A fitted model's guesses for materials that may not exist (not simulated directly):

tetragonal CaZrTaIr2 (I-4m2) by ML-r²SCAN → estimated energy gap 0.00 eV
monoclinic BaFe4O8 (C2/m) by ML-r2SCAN+U → rigidity modulus 41.6 GPa
amorphous Si45Ca23Cr17P15 oxide by ML-r2SCAN+rVV10 (remark: a learned potential made the glass) → mass density (ρ) 2.90 g/cc
monoclinic Cd2P2O7 (cadmium pyrophosphate) (C2) by ML-r²SCAN → ε∞ 3.03
double-layer NbNiTe5 by ML-r2SCAN+rVV10 (remark: this method failed a lab check) → W_sep 0.351 J/m^2
single-layer ZrS3/Sb (0001) interface by ML-r2SCAN+rVV10 → ideal work of separation (unrelaxed) 0.28 J/m^2
hexagonal Al (aluminum) (P63/mmc), magnesium dissolved at low concentration by ML-r2SCAN+rVV10 → E_sol relative to the pure solute element 0.34 eV
single-layer ZrS2/RuAl (110) interface by ML-r2SCAN+rVV10 with HSE06 band edges (remark: this method failed a lab check) → barrier height ΦBn 0.57 eV
NaLuO2 (R-3m), (10-14) surface by ML-r²SCAN → ionisation energy 4.55 eV
single-layer MoSe2/ZrSiS interface by ML-r2SCAN+rVV10 → ideal work of separation (unrelaxed) 0.30 J/m^2
crystalline HfVN2 electrode on amorphous Al2O3, interfacial oxygen 4.5 nm⁻² by ML-r²SCAN (remark: a learned potential made the glass; this method failed a lab check) → EWF 4.67 eV
Ca2SeTe (Cc) by ML-r²SCAN → static εr 10.2
tetragonal LiMg6GaO8 (P4/mmm), Li self-interstitial by ML-DD-RSH-CAM (remark: further charges may be stable) → donor level (+1/0) above Ev 7.11 eV
Fdd2 Sr3P4(110) on I-4 ZnAl2Te4(100) by ML-r2SCAN+rVV10 with HSE06 band edges → valence band offset Ev(Sr3P4) − Ev(ZnAl2Te4) 0.57 eV
monoclinic TiS3 (titanium trisulfide) (P21/m), Cl dopant on a S site by ML-r2SCAN+rVV10 with HSE06 band edges (remark: further charges may be stable) → donor level (+1/0) above Ev 0.96 eV
triclinic Sr2Cu(AsO4)2 (P-1) by ML-r²SCAN → hole eff. mass 13.9 m₀
M-GdNbO4 (110) on top of orthorhombic AuSn4 (010) by ML-r2SCAN+rVV10 (remark: this method failed a lab check) → ideal work of separation 0.76 J/m^2
Re (P63/mmc), dilute Y solute by ML-r²SCAN → E_sol relative to the pure solute element 2.71 eV
orthorhombic SiSe2 (010) with a bixbyite Lu2O3 (110) overlayer by ML-r2SCAN+rVV10 with HSE06 band edges → valence band offset Ev(Lu2O3) − Ev(SiSe2) 0.31 eV
Sr2Zr3VN7 (Pmm2), (100) surface by ML-r²SCAN → surface energy σ 1.22 J/m^2
3C-SiC (001) with a SrVO3 overlayer by ML-r²SCAN → interfacial energy -1.21 J/m^2
amorphous Y62Al14Hf14Zr10 oxide by ML-r²SCAN (remark: a learned potential made the glass) → εs 18.2
monoclinic VO(PO4) (vanadyl phosphate) (C2), Nb dopant on a vanadium site by ML-HSE06 (remark: further charges may be stable) → donor level (+1/0) above Ev 0.71 eV
rhombohedral La2YCu2Ga2 (R-3m), neutral vacancy on the Cu sublattice, Cu-rich by ML-r²SCAN → E_form 0.67 eV